- Co1 Cs3 I2 Mg1 O11 (space group P312), (0001) face: ML-DFT (r2SCAN) valence band maximum below the vacuum level 3.61 eV
- Co1 Hf2 Ni1 (space group Cmcm): ML-DFT (r2SCAN) Drude plasma frequency 3.22 eV
- Na1 O6 Pd1 Pu1 (space group P4₂nm): ML-r²SCAN+U predicted band gap E_g 0.92 eV
- AlN (0001)/Ti₂Pd₃ interface: ML-DFT (r2SCAN) interface energy 1.93 J m-2
- Zr4Ti3P2N8 (space group P4/mmm): ML-DFT-PBEsol rigidity modulus 118 GPa
- Ni3 Y1 (space group P2₁/m), (201) face: ML-DFT (r2SCAN) surface energy per unit area 1.79 J m-2
- pyrochlore samarium dititanate: ML-hybrid DFT (HSE06) (remark: without LO-TO splitting) ω_max(Γ) 787 1/cm
- Al1 Ga1 Se1 Te3 Zn1 (space group P1): ML-hybrid DFT (HSE06) predicted band gap E_g 2.12 eV
- a-Hf₀.₆₆Sr₀.₃₄O₀.₉₉N₀.₄₅: ML-r²SCAN+rVV10 (remark: a learned potential made the glass) Young modulus 103 GPa
- Fe1 Li3 O30 Ti4 V10 (space group P1): ML-r²SCAN+U rigidity modulus 50 GPa
- P4/mmm MnAl(001) on Fm-3m GeTe(100): ML-r²SCAN+rVV10 with HSE06 band edges (remark: this method failed a lab check) φ_Bn 0.26 eV
- Cu1 In1 Mg2 S4 (space group Pmn2₁), (010) face: ML-r²SCAN+D4 surface energy per unit area 0.50 J m-2